Output of a DFT surrogate for materials that may not exist (not simulated directly).

crystal & symmetry & system & method & remark & result \\
\hline
O2 Pt1 & Pbcn & at 300 K & ML-DFT (r2SCAN) & - & isotopically pure lattice thermal conductivity 90 W/(m K) \\
Cd2SbAs & P21/c & (11-2) surface & an ML model of the study of adsorption in HSE06+D4 (starting from r2SCAN+rVV10's structures) & - & adsorption energy of H by HSE06+D4 0.17 eV \\
B2 Cr2 Ge1 & Cmmm & boron vacancy (v$_{\mathrm{B}}$) diffusion, path: the easiest & ML-r2SCAN on a learned potential's paths & - & migration barrier 0.80 eV \\
crystalline HfWC$_2$ on top of a-HfSiO$_4$ & - & - & ML-DFT (r2SCAN) & a learned potential made the glass; this method failed a lab check & effective work function 4.25 eV \\
Cd/AlSb(001) metal-semiconductor junction & - & - & ML-DFT (r2SCAN) & - & interface energy 0.48 J/m² \\
face-centered cubic Pd & - & dilute Sn dopant & ML-DFT (r2SCAN) & - & heat of solution from its element -2.04 eV \\
Ge1 Ir6 & C2/m & - & ML-DFT (PBEsol) & - & shear modulus 152 GPa \\
X2 oxyorthosilicate-type Y$_2$SiO$_5$(001)/NiAl(110) interface & - & - & ML-r2SCAN+rVV10 with HSE06 band edges & - & electron barrier 2.95 eV \\
CsK2Zn2Br7 & C2/c & - & ML-hybrid DFT (HSE06) & - & electronic permittivity 2.89 \\
Ca2 Fe1 Mg4 Sn2 Zr1 & I-42m & - & ML-DFT (r2SCAN) & - & plasma frequency 2.08 eV \\
interface of β-AlGaO$_3$ with β-(Al$_{0.75}$Ga$_{0.25}$)$_2$O$_3$ on a (001) β-Al$_{1.5}$In$_{0.5}$O$_3$ substrate & - & - & an ML model of a dielectric-dependent hybrid + spin-orbit coupling & this method failed a lab check & electron barrier from the first layer into the second 0.37 eV \\
interface of AgSbO$_3$ with LaLuO$_3$ on a (001) KSbO$_3$ substrate & - & - & an ML model of a dielectric-dependent hybrid + spin-orbit coupling & this method failed a lab check & electron barrier from the first layer into the second 3.95 eV \\
a-(ZnO)$_{0.488}$(In$_2$O$_3$)$_{0.19}$(GeO$_2$)$_{0.321}$ & - & - & ML-r2SCAN+rVV10 & a learned potential made the glass & Young's modulus 91 GPa \\
Al2 Cd1 O4 & P1 & - & ML-hybrid DFT (HSE06) & - & electronic permittivity 2.90 \\
Ge2 O8 V2 Zn1 & C2/c & - & ML-r2SCAN+U & - & mean electron mass 9.5 m_e \\
Hf1 N1 Ti1 Zn1 & P6$_3$/mmc & - & ML-DFT (r2SCAN) & - & predicted band gap 0.00 eV \\
O3 Rb2 Zr1 & Cmcm & (011) facet & ML-r2SCAN+rVV10 & - & ionization energy 3.84 eV \\
Fe2 Pd1 Ru1 & P4/mmm & - & ML-DFT (r2SCAN) & - & plasma frequency 4.21 eV \\
Ba16 O32 Sn7 Ti1 & C2/m & at 300 K & ML-DFT (r2SCAN) & - & isotopically pure lattice thermal conductivity 2.57 W/(m K) \\
F1 Ho1 O3 Se1 & P2$_1$/c & - & ML-DFT (r2SCAN) & - & mean electron mass 1.82 m_e \\
Bi$_2$O$_2$Te(103) [I4/mmm] deposited on Cu$_2$CdSiSe$_4$(110) [Pmn2$_1$] & - & - & ML-r2SCAN+rVV10 with HSE06 band edges & - & valence offset (film less substrate) 0.30 eV \\
Re$_3$Mo on top of a-HfSiO$_4$ & - & - & ML-DFT (r2SCAN) & a learned potential made the glass; this method failed a lab check & effective work function 4.26 eV \\
InAs0.1875P0.8125/Zn0.1875Mg0.8125Se on InP(001) & - & - & ML-HSE06 + spin-orbit coupling & this method failed a lab check & electron barrier from the first layer into the second 0.76 eV \\
a-(SiO$_2$)$_{0.527}$(ZnO)$_{0.374}$(Al$_2$O$_3$)$_{0.099}$ & - & - & ML-DFT (r2SCAN) & a learned potential made the glass & static dielectric constant 6.88 \\
a-Ga$_{40}$Ge$_{32}$Sb$_7$Te$_{21}$ (at.%) & - & - & ML-r2SCAN+D3 & a learned potential made the glass & formation energy -0.15 eV/atom \\
Y3LuTi4S4O10 & P21 & - & ML-DFT (r2SCAN) & - & energy of formation -3.17 eV/atom \\
Li1 S2 Y1 & Pmmn & - & ML-r2SCAN+rVV10 & - & bulk modulus 56 GPa \\
La3 Mo3 N16 Y9 & P2$_1$ & (100) facet & an ML model of the study of adsorption in HSE06+D4 (starting from r2SCAN's structures) & - & adsorption energy of O by HSE06+D4 -1.18 eV \\
Cr2 Cu1 O6 V1 & I4 & - & ML-r2SCAN+U & - & predicted band gap 0.42 eV \\
amorphous SiO$_2$/HfO$_2$ stack with an oxide layer whose cations are 75% yttrium and 25% lead & - & - & ML-DFT (r2SCAN) & a learned potential made the glass; this method failed a lab check; the HfO2 is largely crystalline & threshold shift -0.564 V \\
interface of In$_{0.375}$Al$_{0.625}$As$_{0.375}$Sb$_{0.625}$ with In$_{0.8125}$Al$_{0.1875}$As$_{0.6875}$P$_{0.3125}$ on a (001) InAs substrate & - & - & ML-HSE06 + spin-orbit coupling & this method failed a lab check & hole barrier from the first layer into the second 0.32 eV \\
W alloyed with Ge (T = 450 K) & - & - & ML-DFT (r2SCAN) & - & free energy of segregation to grain boundaries -1.53 eV \\